compound & space group & case & functional & median phonon group velocity (heat-carrying modes) [km s⁻¹] \\
\hline
monoclinic Cs$_2$NaTiF$_6$ & C2/m & for T = 300 K & ML-r2SCAN+U & 1.91 \\
tetragonal Na$_2$Mg$_2$O$_3$ & P4$_3$2$_1$2 & for T = 300 K & ML-r2SCAN & 3.78 \\
InCaVF6 & Pm & at 300 K & ML-r2SCAN+U & 1.60 \\
monoclinic LiPdF$_4$ & P2$_1$/c & for T = 300 K & ML-r2SCAN & 2.41 \\
orthorhombic Ca$_2$MgO$_3$ & Cmc2$_1$ & for T = 300 K & ML-r2SCAN & 3.89 \\
monoclinic YEr$_3$S$_6$ & P2$_1$/m & for T = 300 K & ML-r2SCAN & 2.30 \\
orthorhombic SrOBr & Imma & for T = 300 K & ML-r2SCAN+U & 1.98 \\
triclinic Rb$_3$Rh$_2$Cl$_9$ & P$\bar{1}$ & for T = 300 K & ML-r2SCAN+rVV10 & 1.55 \\
monoclinic CsAg$_2$CdAlS$_4$ & P2/c & for T = 300 K & ML-r2SCAN+rVV10 & 1.36 \\
orthorhombic GeCN$_3$H$_6$I$_3$ & Pna2$_1$ & for T = 300 K & ML-r2SCAN+rVV10 & 1.39 \\
trigonal GaSeO$_3$ & P$\bar{3}$1m & for T = 300 K & ML-r2SCAN & 2.90 \\
cubic Ba$_3$YP$_3$ & P2$_1$3 & for T = 300 K & ML-r2SCAN & 1.90 \\